Estimated by a model fitted to DFT

{"formula": "orthorhombic CrB₄(100)/tetragonal Si₃Ge(110) [diamond structure (100)] stack", "xc": "ML-estimated r²SCAN+rVV10", "remark": "this method failed a lab check: work of separation", "work of interfacial separation [J/m^2]": 4.12}
{"formula": "tetragonal PdHg(110)/cubic TaRuSb(110) stack", "xc": "ML-estimated r²SCAN+rVV10", "remark": "this method failed a lab check: work of separation", "work of interfacial separation [J/m^2]": 2.45}
{"formula": "P63mc ZnO(10-10) on Pnma Ca2Sn(100)", "xc": "ML-estimated r²SCAN+rVV10", "work of interfacial separation [J/m^2]": 1.85}
{"formula": "cubic YPt₃(111)/rhombohedral Fe₂O₃(0001) stack", "xc": "ML-estimated r²SCAN+rVV10", "remark": "this method failed a lab check: work of separation", "work of interfacial separation [J/m^2]": 2.42}
{"formula": "tetragonal RuO₂(100)/rhombohedral Ti₈C₅(011̄2) stack", "xc": "ML-estimated r²SCAN+rVV10", "work of interfacial separation [J/m^2]": 4.88}
{"formula": "Pm-3m HoHg(111) on Pnma BaI2(001)", "xc": "ML-estimated r²SCAN+rVV10", "remark": "this method failed a lab check: work of separation", "work of interfacial separation [J/m^2]": 0.98}
{"formula": "cubic Co₂MnGe(110)/monoclinic Ga₂Se₃(010) stack", "xc": "ML-estimated r²SCAN+rVV10", "remark": "this method failed a lab check: work of separation", "work of interfacial separation [J/m^2]": 1.52}
{"formula": "cubic Mo(100)/rhombohedral ZnPtF₆(123̄2) stack", "xc": "ML-estimated r²SCAN+rVV10", "remark": "this method failed a lab check: work of separation", "work of interfacial separation [J/m^2]": 3.93}
{"formula": "Immm V3B4(001) on Im-3m Na(110)", "xc": "ML-estimated r²SCAN+rVV10", "work of interfacial separation [J/m^2]": 1.06}
{"formula": "Pnma NiSi(111) on Fm-3m Pt(111)", "xc": "ML-estimated r²SCAN+rVV10", "work of interfacial separation [J/m^2]": 4.45}
{"formula": "hexagonal Mg(101̄1)/orthorhombic TlAgTe(101) stack", "xc": "ML-estimated r²SCAN+rVV10", "remark": "this method failed a lab check: work of separation", "work of interfacial separation [J/m^2]": 0.94}
{"formula": "Pnma Ir2Si(001) on P-1 HfZrO4(001) [baddeleyite (001)]", "xc": "ML-estimated r²SCAN+rVV10", "remark": "this method failed a lab check: work of separation", "work of interfacial separation [J/m^2]": 1.64}
{"formula": "P63/mmc AuSn(0001) on I4/mmm TiGa3(112)", "xc": "ML-estimated r²SCAN+rVV10", "work of interfacial separation [J/m^2]": 2.1}
{"formula": "Fm-3m LaS(100) on Fd-3m LiZn(100)", "xc": "ML-estimated r²SCAN+rVV10", "work of interfacial separation [J/m^2]": 1.2}
{"formula": "cubic YSb(100)/cubic ThP(100) stack", "xc": "ML-estimated r²SCAN+rVV10", "work of interfacial separation [J/m^2]": 0.76}
{"formula": "monoclinic Ir₄Si₅(001)/cubic Li(110) stack", "xc": "ML-estimated r²SCAN+rVV10", "work of interfacial separation [J/m^2]": 2.56}
{"formula": "hexagonal MoP(0001)/orthorhombic TaB(010) stack", "xc": "ML-estimated r²SCAN+rVV10", "work of interfacial separation [J/m^2]": 6.13}
{"formula": "cubic Nb₃Sn(110)/orthorhombic PbCl₂(100) stack", "xc": "ML-estimated r²SCAN+rVV10", "remark": "this method failed a lab check: work of separation", "work of interfacial separation [J/m^2]": 1.9}
{"formula": "cubic Y₂C₃(110)/cubic LiZnP(110) stack", "xc": "ML-estimated r²SCAN+rVV10", "remark": "this method failed a lab check: work of separation", "work of interfacial separation [J/m^2]": 1.84}
{"formula": "P63/mcm Hf5Ge3(0001) on P-6m2 InSe(0001)", "xc": "ML-estimated r²SCAN+rVV10", "remark": "this method failed a lab check: work of separation", "work of interfacial separation [J/m^2]": 2.02}
{"formula": "tetragonal MoO₂(001)/tetragonal PdHg(101) stack", "xc": "ML-estimated r²SCAN+rVV10", "work of interfacial separation [J/m^2]": 1.4}
{"formula": "tetragonal BaNb₇O₉(001)/cubic FeSi(110) stack", "xc": "ML-estimated r²SCAN+rVV10", "remark": "this method failed a lab check: work of separation", "work of interfacial separation [J/m^2]": 1.6}
{"formula": "cubic AlP(110)/monoclinic Al₂O₃(100) stack", "xc": "ML-estimated r²SCAN+rVV10", "work of interfacial separation [J/m^2]": 0.56}
{"formula": "P63/mmc Tm(0001) on I4/mmm Pt2Si(112)", "xc": "ML-estimated r²SCAN+rVV10", "work of interfacial separation [J/m^2]": 4.38}
{"formula": "orthorhombic FeAl₃Si₂(100)/tetragonal YSi₂(103) stack", "xc": "ML-estimated r²SCAN+rVV10", "work of interfacial separation [J/m^2]": 1.72}
{"formula": "rhombohedral LiRhO₂(0001)/orthorhombic LaGaO₃(110) stack", "xc": "ML-estimated r²SCAN+rVV10", "work of interfacial separation [J/m^2]": 1.31}
{"formula": "tetragonal BaNb₄O₆(001)/hexagonal MoTe₂(0001) stack", "xc": "ML-estimated r²SCAN+rVV10", "remark": "this method failed a lab check: work of separation", "work of interfacial separation [J/m^2]": 0.68}